Estimates from a network trained on simulations for possibly hypothetical materials (not first-principles results):

According to ML-HSE06, BaLa2NiO5 [Immm, No. 71] has a predicted band gap Eg of 3.43 eV. At the ML-r2SCAN with HSE06 band edges level, a S_O center in barium oxide [Fm-3m, No. 225] (in the growth that favours it most) (remark: further charges may be stable) shows a formation energy with the Fermi level at midgap of 1.55 eV.